{"compound": "Pd(001)/Mg2SiO4(100) stack", "method": "ML-r2SCAN+rVV10 with HSE06 band edges", "n-type barrier height [eV]": 3.99}
{"compound": "BeGe2Sb2", "space_group": "No. 12", "method": "ML-DFT (r2SCAN)", "rigidity modulus [GPa]": 36.5}
{"compound": "amorphous Sb39S61", "method": "ML-r2SCAN+D3", "remark": "a learned potential made the glass", "formation energy per atom [eV per atom]": -0.22}
{"compound": "Rb2Pb2Se3", "space_group": "No. 15", "method": "ML-r2SCAN+rVV10", "formation enthalpy [eV per atom]": -0.94}
{"compound": "Ge4TeS3", "space_group": "No. 2", "system": "substitutional Si on the Ge site", "method": "an ML model of the study of a defect (r2SCAN+rVV10, against HSE06's band edges)", "remark": "further charges may be stable", "defect formation enthalpy at mid-gap EF under the growth conditions most favourable to the defect [eV]": 1.26}
{"compound": "Cu2Mo2Te5", "space_group": "No. 149", "method": "ML-r2SCAN+rVV10", "bulk modulus B0 [GPa]": 41.5}
{"compound": "Ta(111)/monolayer WSSe (Se side down) junction", "method": "ML-r2SCAN+rVV10", "rigid work of separation [J m⁻²]": 1.20}
{"compound": "SrLaNiTaO6", "space_group": "No. 4", "method": "ML-r2SCAN+U", "rigidity modulus [GPa]": 77}
{"compound": "RhSn on GaN(000-1)", "method": "ML-r2SCAN with HSE06 band edges", "remark": "this method failed a lab check", "n-type barrier height [eV]": 1.66}
{"compound": "P21/m TiS3(001) on P31c Si3N4(10-10)", "method": "ML-r2SCAN+rVV10 with HSE06 band edges", "valence band offset of TiS3 with respect to Si3N4 [eV]": 0.27}
{"compound": "KNbO3–Sr0.5Ba0.5TiO3 heterointerface, (001) orientation, at the in-plane lattice constant of KTaO3", "method": "an ML model of a dielectric-dependent hybrid + spin-orbit coupling", "remark": "this method failed a lab check", "conduction band offset of Ba0.5Sr0.5TiO3 with respect to KNbO3 [eV]": 0.54}
{"compound": "crystalline Ir3Hf on amorphous HfSiO4 with 2 O/nm² between them", "method": "ML-DFT (r2SCAN)", "remark": "a learned potential made the glass", "unrelaxed work of adhesion [J m⁻²]": 2.21}